Estimates, from a fitted model

For each compound: ML-estimated conductivity effective mass of electrons [m_e]; ML-estimated bulk modulus K [gigapascals]; ML-estimated band gap [electron volts]; ML-estimated shear modulus [GPa]; ML-estimated static dielectric constant
MgSn3S4 = 0.359 38 1.38 21.8 30.0
K3Ga2N3 = 0.274 60 1.98 27.7 11.5
Ca2La2SnO7 = 0.65 130 4.59 62 19.6
Zn0.48Cd0.52Se = 0.123 57 2.07 20.4 9.4
LuTlZnSe2S = 0.66 38 1.97 22.4 17.8
Sb3N5 = 0.389 59 1.69 44.2 20.3
HfTe2O4 = 0.71 51 2.83 25.8 16.4
K8TiPd3I6Cl18 = 0.83 15 1.46 6.5 8.8